Approximate values: calculated results with some random noise added.

The approximate HSE06 number for the association energy for neutral pair from neutral constituents (> 0 is attractive) of F on O's site next to Zr on Y's site in cubic Y2O3 (Ia-3) is 0.61 eV.
Approximate HSE06 predicts the association energy for neutral pair from neutral constituents (> 0 is attractive) for Al on Si's site next to interstitial H in α-quartz SiO2 (P3221) to be 6.29 eV.
In the case of a pair made of a Hf substitutional on In and interstitial F in c-In₂O₃ (remark: Hf_In–F_i can rearrange into a lower defect; F_i can rearrange into a lower defect), the association energy for neutral pair from neutral constituents (> 0 is attractive) from approximate HSE06 is 2.82 eV.
Based on approximate HSE06, the association energy for neutral pair from neutral constituents (> 0 is attractive) for As on Si's site next to interstitial C in 4H-SiC (P63mc) is estimated at about 1.23 eV.
We report the approximate HSE06 association energy for neutral pair from neutral constituents (> 0 is attractive) for a pair made of an Y substitutional on Hf and an Y substitutional on Zr in ordered Hf₀.₅Zr₀.₅O₂ (Pc, an ordered alloy) as 0.21 eV.
If approximate HSE06 is used for a pair made of a B substitutional on Si and a P substitutional on Si in 4H-SiC, the resulting association energy for neutral pair from neutral constituents (> 0 is attractive) is 2.81 eV.
At the approximate HSE06 level, the association energy for neutral pair from neutral constituents (> 0 is attractive) for a pair made of a La substitutional on Sr and a Mg substitutional on Ti in tetragonal TiSrO₃ (remark: sensitive to the host's soft mode; the perfect host can distort, which the reference lacks; the host may rearrange around Mg_Ti(0)) is about 2.5 eV.
